These calculated values have been blurred a little, so none is exact

| compound | symmetry | system | functional | remark | result |
|---|---|---|---|---|---|
| 4H-SiC | - | C–Cl defect pair (CSi–ClC) | approximate HSE06 | C_Si–Cl_C can rearrange into a lower defect | binding energy (positive if they attract) (C_Si(0) + Cl_C(+3) → C_Si–Cl_C(+3)) 0.83 eV |
| InGaZnO4 | No. 10 | Sn–H defect pair (Sn(In)–H(i)), alloy with ordered site occupancy | approximate HSE06 | - | binding energy (positive if they attract) (Sn_In(+1) + H_i(+1) → Sn_In–H_i(+2)) -0.56 eV |
| monoclinic HfO2 | No. 14 | Mg–Mg defect pair (MgHf–MgHf) | approximate HSE06 | Mg_Hf–Mg_Hf(-4) may not be converged | transition level above valence band (-2/-4) 2.17 eV |
| wurtzite GaN | - | B–Mn defect pair (BGa–MnGa) | approximate HSE06 | - | transition level below conduction band (0/-1) 1.14 eV |
| alpha-Al2O3 | No. 167 | N–vacancy defect pair (NO–VAl) | approximate HSE06 | N_O–v_Al(+1) can rearrange into a lower defect; N_O–v_Al can rearrange into a lower defect | transition level above valence band (+1/0) 2.55 eV |
| low quartz (SiO2) | - | C–C defect pair (CO–CO) | approximate HSE06 | C_O–C_O(-4) may not be converged | binding energy (positive if they attract) (C_O(-2) + C_O(-2) → C_O–C_O(-4)) -2.18 eV |